# Values estimated by a neural network (not calculations)

the Cu6Sn5(110)/GaP(111)B contact was studied in ML-r²SCAN+rVV10 with HSE06 band edges (remark: this method failed a lab check), where its electron barrier equals 1.46 eV.
Within ML-r²SCAN+D3, gallium-arsenic-selenium glass (14 at.% Ga, 47 at.% As and 39 at.% Se) (remark: a learned potential made the glass) is found to have an estimated gap without tail states of 1.50 eV.
Within ML-r²SCAN with HSE06 band edges, Mg2Au on AlGaSb2(110) (remark: this method failed a lab check) is found to have an electron barrier of 0.42 eV.
Within ML-DFT-r2SCAN, hexagonal Ba6NiRe2 in P6_3/m, #176 is found to have a shear modulus of 6.8 GPa.